Properties predicted by machine learning for materials that may not exist (not calculations)

Crystal & Space group & System & Functional & Remark & Result \\
\hline
orthorhombic cesium monoantimonide & No. 19 & temperature: 300 & ML-DFT (r2SCAN) & - & isotope-pure κ_ph at room temperature, averaged over directions (BTE, r2SCAN) 0.308 W/m·K \\
amorphous (B2O3)0.407(SiO2)0.571(Li2O)0.021 & - & - & ML-r2SCAN+rVV10 & a learned potential made the glass & per-atom formation energy -2.72 eV per atom \\